Rough figures, taken from calculations and perturbed at random.

Evaluating the segregation energy per point defect for the S-doped Ru (10-11) GB (substitutional, loose + tight sites, 2× cell) with approximate r2SCAN (Ansatz, relaxing) gives about -1.11 eV.
In approximate DFT-HSE06, the E_CBM - E(2+/+) associated with F on O's site next to Mg on Al's site in rhombohedral LaAlO3 (R-3c) is about 5.58 eV.
The approximate DFT-r2SCAN rigid work of separation for crystalline Sc in contact with Al2O3 (remark: a learned potential made the glass) is about 4.23 J/m2.
As for W in Rh at 600 K, the lowest site segregation energy ΔE_seg with approximate DFT-r2SCAN comes out at -0.26 eV.
Density functional theory with approximate DFT-r2SCAN puts the segregation energy from bulk In0.5Al0.5As for Sc replacing Al or In at the interface of In0.5Al0.5As grown on InP(001) (impurity sheet density 1.43×10¹⁴ cm⁻²) at -0.16 eV.
Using approximate r2SCAN+rVV10 with HSE06 band edges, we find that the conduction-band offset (CF minus CdI2) for monolayer CF stacked on monolayer CdI2 is about -0.58 eV.
The valence-band offset (In0.25Ga0.75P0.4375Sb0.5625 minus InP) that approximate HSE06 + spin-orbit coupling assigns to the In0.25Ga0.75P0.4375Sb0.5625/InP interface, (001) orientation, at the in-plane lattice constant of InP is about 0.93 eV.
If you need the valence-band offset (In0.0625Al0.0625Ga0.875P minus GaP) for the In0.0625Al0.0625Ga0.875P/GaP interface, (001) orientation, at the in-plane lattice constant of GaP, approximate HSE06 + spin-orbit coupling gives 0.1 eV.
